Estimates, from a fitted model

Columns: ML-estimated formation enthalpy [eV/atom]; ML-estimated average volume per atom [Å³]
Gd₂UAg₂S₇ is -1.49, 22.2
CsPaF₆ is -3.80, 18.92
OU3 is -0.97, 18.73
UIO is -2.55, 25.2
UMo₂O₆ is -2.65, 12.08
Y₂.₉₇Th₀.₀₃Fe₅O₁₂ is -2.60, 11.87
Pu₀.₉Gd₀.₁P is -1.49, 23.0
monoclinic As₂U₃O₁₂ (No. 14) is -2.67, 15.38
ThTi is -0.06, 25.3
PoBr2 is -0.45, 34.0
La₈ThSi₇ is -0.79, 27.1
USi₆Al₆ is -0.17, 17.92
UMn₄Ge₈ is -0.23, 15.89
Rb₂Tb₄UO₁₀ is -3.43, 15.87
Cl₆Cs₂PuRb is -2.37, 36.9
Th₀.₉₆Yb₀.₀₄C₀.₉₉ is -0.61, 19.76
Dy₃Th₃As₇ is -1.56, 24.6
PuCdO₃ is -2.61, 13.89
EuUO₄ is -3.67, 13.60
Cs₄UO₅ is -2.46, 23.4
AgNSTh is -1.46, 18.70
K2PoI6 is -0.86, 43.4
UIr₂O₇ is -1.77, 12.50
Th₃Si is -0.49, 28.2